Surrogate-model predictions

formula  theory  remark  work of separation (WoS) [J m⁻²]
Hf3Te2(001) [I4/mmm]/Sb2Te(0001) [P-3m1] interface  ML-predicted r²SCAN+rVV10  -  0.33
RbCaF3(110) [Pm-3m]/CdTe(100) [F-43m] interface  ML-predicted r²SCAN+rVV10  -  0.45
HoS(100) [Fm-3m]/NbC(100) [Fm-3m] interface  ML-predicted r²SCAN+rVV10  -  1.47
FeNi3(100) [Pm-3m]/CrB(111) [Cmcm] interface  ML-predicted r²SCAN+rVV10  -  5.29
LaZn5(11-21) [P6/mmm]/RuAl2(111) [Fddd] interface  ML-predicted r²SCAN+rVV10  this method failed a lab check: work of separation  2.46
Ta3B2(110) [P4/mbm]/Ni3C(10-14) [R-3c] interface  ML-predicted r²SCAN+rVV10  -  5.2
W2C(010) [Pbcn]/AgGaSe2(101) [I-42d] interface  ML-predicted r²SCAN+rVV10  this method failed a lab check: work of separation  2.43
Sc2O2S(0001) [P63/mmc]/KTbS2(10-14) [R-3m] interface  ML-predicted r²SCAN+rVV10  -  0.46